PdSrSi in I41md, no. 109 by ML-r2SCAN -> shear modulus 28 GPa
a-Ga0.26Ge0.12Te0.47Se0.15 by ML-r2SCAN (remark: a learned potential made the glass) -> static dielectric constant 17
MoS2 monolayer with an a-La0.8Zr0.2O1.6 overlayer by ML-r²SCAN with hybrid band edges (remark: a learned potential made the glass; this method failed a lab check) -> electron barrier 3.7 eV
SiC in F-43m, no. 216, P substitutional on Si by ML-r²SCAN with HSE06 band edges (remark: further charges may be stable) -> transition level above valence band (+1/0) 2.2 eV
AlGaAs2(110)–PtGa2 interface by ML-r2SCAN -> interface energy 0.9 J/m²
CuK5As2 in P63/mmc, no. 194 by ML-r2SCAN -> electronic permittivity 5.6
PbCuO2Cl in Cmcm by ML-r²SCAN, quasi-harmonic to first order -> mean linear thermal expansion at 300 K by r2SCAN 15 10⁻⁶/K
a-ZrO2 with a Zn3Co metal gate by ML-r2SCAN (remark: a learned potential made the glass) -> unrelaxed work of separation 0.9 J/m²
Ir2Os in I4/mmm, no. 139 by ML-r2SCAN -> formation energy 0.0 eV per atom
amorphous aluminum yttrium strontium oxynitride (Y/(Al+Y+Sr) = 0.34, Sr/(Al+Y+Sr) = 0.16, N/(N+O) = 0.47) by ML-r²SCAN+rVV10 (remark: a learned potential made the glass) -> Young's modulus 116 GPa
Al0.9375Ga0.0625As0.125Sb0.875/In0.0625Ga0.9375Sb heterojunction, coherently strained to (110)-oriented AlAs0.875Sb0.125 by ML-HSE06+SOC (remark: this method failed a lab check) -> electron barrier from the first layer into the second 0.1 eV
AgRh2B in R3m, no. 160, (11-20) face by ML-r2SCAN -> work function 4.5 eV
a-HfO2 with a PdSi metal gate by ML-r2SCAN (remark: a learned potential made the glass) -> unrelaxed work of separation 1.6 J/m²
Hf2CoPt9 in P4/mmm by ML-r2SCAN -> plasma frequency 3.2 eV
Zn3Pd2Y in P6/mmm, no. 191 by ML-r2SCAN -> plasma frequency 5.8 eV
Hf3NdF15 in P1, no. 1, (01-1) face, from the bulk band edges by ML-HSE06 (remark: 4f levels left out) -> ionization potential 11.7 eV
BaAl2Sb2O7 in R32 by ML-r2SCAN -> electronic permittivity 3.2
GdK3Br6 in C2, no. 5 by ML-r²SCAN+rVV10 -> mean electron effective mass 41 electron masses
CaAgV4 in P4/mmm, no. 123, (110) face by ML-r2SCAN -> work function 3.7 eV
SrSiS3 in P21/c by ML-r²SCAN+rVV10 (remark: without LO-TO splitting) -> highest zone-center phonon frequency 607 cm⁻¹
Rh(111) on top of CaTiO3(100) by ML-r²SCAN+rVV10 with HSE06 band edges -> electron barrier 0.4 eV
a-Al2O3 with a Fe3Ta metal gate by ML-r2SCAN (remark: a learned potential made the glass; this method failed a lab check) -> effective work function 4.1 eV
SnBaO3 in Imma, no. 74, O vacancy migration, ion charge: -2, path: the easiest by ML-r²SCAN on a learned potential's paths -> migration barrier 0.7 eV
AuDySrTe3 in Pnma, no. 62 by ML-G0W0 with spin-orbit coupling (remark: 4f levels left out) -> estimated band gap 1.4 eV